Estimates for ideal, clean interfaces

- film of ThTe(110) on KF(100): estimated r²SCAN+rVV10 (remark: this method failed a lab check: work of separation) work of separation 0.62 J/m²
- Ca(001)/Sr-ended SrVO3(001) interface: estimated r²SCAN+rVV10 (remark: this method has passed no lab check, and failed one on pairs that react) work of separation 0.85 J/m²
- film of Zr3AlN(001) on MgBr2(0001): estimated r²SCAN+rVV10 (remark: this method failed a lab check: work of separation) work of separation 0.41 J/m²
- La(111)/NaF(110) interface: estimated r²SCAN+rVV10 (remark: this method failed a lab check: a work of adhesion's change between two substrates) work of separation 0.79 J/m²
- film of LiTl(111) on InSe(0001) [P-6m2]: estimated r²SCAN+rVV10 (remark: this method failed a lab check: work of separation) work of separation 0.58 J/m²
- Fm-3m Th(111) on R-3m CuAlO2(01-12): estimated r²SCAN+rVV10 (remark: this method failed a lab check: work of separation) work of separation 1.85 J/m²
- film of Pd(100) on BaNb4O6(001): estimated r²SCAN+rVV10 work of separation 1.97 J/m²
- film of Cu3Al(100) on Ni3C(01-12): estimated r²SCAN+rVV10 work of separation 4 J/m²
- film of Hf2Ge(211) on ThP(100): estimated r²SCAN+rVV10 work of separation 2.02 J/m²
- film of NiSi2(110) on HfSe3(10-1): estimated r²SCAN+rVV10 (remark: this method failed a lab check: work of separation) work of separation 0.73 J/m²
- film of FeNi3(100) on V(110): estimated r²SCAN+rVV10 work of separation 6.42 J/m²
- film of YSe(100) on GaAs(100): estimated r²SCAN+rVV10 (remark: this method failed a lab check: work of separation) work of separation 1.12 J/m²
- film of Nb(111) on RbHoSe2(10-11): estimated r²SCAN+rVV10 (remark: this method failed a lab check: work of separation) work of separation 1.32 J/m²
- film of LuS(100) on InGaSb2(100) [zincblende (110)]: estimated r²SCAN+rVV10 (remark: this method failed a lab check: work of separation) work of separation 1.03 J/m²
- film of Ta3B2(100) on HfRu(100): estimated r²SCAN+rVV10 work of separation 6.27 J/m²
- film of Bi2SiO5(110) on CdP2(100): estimated r²SCAN+rVV10 work of separation 0.82 J/m²
- film of CuSbS2(100) on LiCl(100): estimated r²SCAN+rVV10 work of separation 0.27 J/m²
- film of TaC(100) on Ti3Al(10-10): estimated r²SCAN+rVV10 work of separation 3.27 J/m²
- film of MoSi2(001) on CsHgF3(100): estimated r²SCAN+rVV10 (remark: this method failed a lab check: work of separation) work of separation 2.7 J/m²
- R-3m Sb2Te2Se(0001) on Fm-3m Cs2PtCl6(111): estimated r²SCAN+rVV10 work of separation 0.24 J/m²
- film of MoP(10-11) on NbB(010): estimated r²SCAN+rVV10 work of separation 4.4 J/m²
- film of YPd3(110) on NbTe4(100): estimated r²SCAN+rVV10 work of separation 1.77 J/m²
- Pnma Co2Si(101) on P6/mmm LaCu2(10-11): estimated r²SCAN+rVV10 work of separation 3.33 J/m²
- Fd-3m LuRh2(111) on P-31m SrSb2O6(11-20): estimated r²SCAN+rVV10 (remark: this method failed a lab check: work of separation) work of separation 3.96 J/m²